Estimates from a network trained on simulations for possibly hypothetical materials (not calculations).

We ran ML-r2SCAN+rVV10 on Pd(111)/paratellurite-type TeO2(101) (remark: this method failed a lab check) and found that its ideal work of separation is 0.98 J m-2.
When amorphous Ta2O5/La2O3-doped SiO2 (13.3 mol% Ta2O5 and 7.2 mol% La2O3) is calculated with ML-r2SCAN with HSE06's shift (remark: a learned potential made the glass; this method failed a lab check), the estimated Tauc gap is 5.43 eV.